{"compound": "Sr₂Mg₂GeW₂O₁₂", "space_group": "R3̄m, #166", "method": "ML-GW (G0W0 from r2SCAN)", "predicted band gap [eV]": 5.32}
{"compound": "Sn₂BiTe (tin bismuth telluride)", "space_group": "I4₁/amd, #141", "method": "ML-DFT-HSE06", "predicted band gap [eV]": 0.00}